Estimates, from a fitted model

ML-estimated average volume per atom [Å^3]
SbBe2Ge2P3 is 19.03
CuTaO2 is 11.82
OsMnNd₄Ba₂O₁₁ is 14.47
Rb₃SbSi₂O₇ is 17.33
LiGaS is 18.21
CoNa₂F₄ is 12.34
Pb₆GdBrO₇ (Cmcm) is 20.6
CaLa2CoO6 is 12.86
CsAsCO₄ is 17.96
Be₃Al₂Si₃O₁₂ is 8.84
OsF₂ (Fm-3m) is 12.29
CoHBr is 15.77
CoSbSnS₄ is 21.0
AgDySe₂ is 24.8
PtNiEu₂Ba₂O₈ is 14.14
Ga₅La₃O₁₂ is 13.28
LaFe6BrO7 (Cmcm) is 13.32
C₄NCl₂ is 16.09
GaAs₂I₉ is 41.4
CaIrO₆Pd is 12.66
Rb12Sn8GeS4 is 38.3
CoTeBr is 24.1
ZnHf₂K₂H₁₂O₆F₁₂ is 10.93
Sb₄O₃ is 19.70
CsFePH4O4F is 12.62
Ca₀.₉Gd₀.₁ (Fm-3m) is 42.4
IrLaB₃ is 12.65
Nb₂Ca₂S₇ (P2₁) is 21.4
AsH6CN3F6 (R-3m) is 10.38
Bi₅MgCe₃ is 30.1
Ni₃H₄₈N₂As₄O₃₀ is 8.90
Rb₂CdS₅Au₂O₂₀ is 14.60